These calculated values have been blurred a little, so none is exact.

Evaluating the hole barrier for the interface between amorphous Ti0.8Zn0.2O1.8 and monolayer tungsten disulfide (remark: a learned potential made the glass; this method failed its lab check) with approximate r2SCAN with hybrid band edges gives 2.7 eV.
With approximate HSE06 + spin-orbit coupling, the segregation energy from the bulk for S_Si at the a-Ti0.50(Si,Ge)0.50/Si0.5Ge0.5 contact (sample 13, plane 4, site 2, neighbours: 2 Ge, 2 Si) is about -1.5 eV.
With approximate r²SCAN, the binding energy (positive if they attract) (F_S(0) + H_i(-1) → F_S–H_i(-1)) for a F atom occupying a S lattice site paired with H in an interstitial position in 2H-molybdenum(IV) sulfide (P6_3/mmc, No. 194) is about 1.34 eV.
[approximate r²SCAN] The solute-vacancy binding energy (positive if they attract) for Zr migration by the vacancy mechanism in Ru (P63/mmc, hcp, on Ru's site, paired with a vacancy of Ru) is 0.52 eV.
For an As atom occupying a Si lattice site paired with F in an interstitial position in 4H-carborundum, we find the approximate HSE binding energy (positive if they attract) (between neutral defects) to be 3.40 eV.
Method: approximate HSE; property: partition energy (inside Si0.5Ge0.5 less inside Si); structure: Li_i at the Si0.5Ge0.5/Si(110) heterointerface (1.19×10¹⁴ per cm²) (remark: the alloy is an ordered stand-in); value: about -0.1 eV.
